Cd₃(SeO₃)₂Cl₂ [#2] by ML-DFT-r2SCAN -> conduction-band effective mass 0.83 m0
calcium carbide (Ca₄C₃) [#12], (100) slab by ML-DFT-r2SCAN -> WF 3.00 eV
non-crystalline Ge₃₈Si₂₈Ta₂₄As₁₀ by ML-DFT-r2SCAN (remark: a learned potential made the glass) -> static dielectric constant 19.4
junction between InₓGa₁₋ₓP (x = 0.5) and InₓGa₁₋ₓAs (x = 0.25), coherently strained to (001)-oriented Al₀.₄₃₇₅Ga₀.₅₆₂₅As by ML-HSE06+SOC (remark: this method failed a lab check) -> valence band discontinuity ΔEv (positive if higher in the first layer) -0.57 eV
Al₄Zn₂Ag₂GeSe₁₁ [#19], Se on the Ge site (Se_Ge), growth conditions giving the lowest defect formation energy by ML-r2SCAN with HSE06 band edges (remark: further charges may be stable) -> formation energy ΔEf with the Fermi level at the center of the bandgap 1.66 eV
NaScAs₂O₇(20-1) surface [#5] by ML-DFT-r2SCAN -> VBM depth below vacuum 7.38 eV
WRu₃ intermetallic [#59] by ML-DFT-r2SCAN -> bulk modulus B0 334 GPa
KInCl₂I₂ [#123] by ML-DFT-r2SCAN -> conduction-band effective mass 0.37 m0